Rough figures, taken from calculations and perturbed at random.

For a pair made of a Hf-site vacancy and an O-site vacancy (V_Hf–V_O) in monoclinic ordered Hf0.5Zr0.5O2 (No. 7, an ordered alloy) (remark: the host may rearrange around v_Hf–v_O(0); v_Hf(0) can rearrange into a lower defect; the host may rearrange around v_Hf(0); v_Hf can rearrange into a lower defect), we find the approximate DFT-HSE06 binding energy (positive if they attract) (between neutral defects) to be 6.41 eV.
With exchange and correlation described by approximate DFT-HSE06, the binding energy (positive if they attract) (between neutral defects) for a pair made of a Mg-for-Ga substitution and a Mg-for-Ga substitution (Mg_Ga–Mg_Ga) in wurtzite gallium(III) nitride (No. 186) is about 0.2 eV.
For a pair made of In on a lattice site and P on a lattice site (In_Ge–P_Ge) in diamond-cubic germanium, the approximate DFT-HSE06 binding energy (positive if they attract) (between neutral defects) is 1.70 eV.
The value we adopt for the approximate DFT-HSE06 binding energy (positive if they attract) (between neutral defects) of a pair made of a Ga-for-Si substitution and a Ga-for-Si substitution (Ga_Si–Ga_Si) in 4H-carborundum (No. 186) is about -0.07 eV.
The approximate DFT-HSE06 result for the binding energy (positive if they attract) (between neutral defects) of a pair made of Ge on a lattice site and Na in an interstitial position (Ge_Si–Na_i) in c-elemental silicon is about -0.03 eV.
If approximate DFT-HSE06 is used for a pair made of a Mg-for-In substitution and a W-for-In substitution (Mg_In–W_In) in bixbyite indium sesquioxide (No. 206), the resulting binding energy (positive if they attract) (between neutral defects) is 3.8 eV.
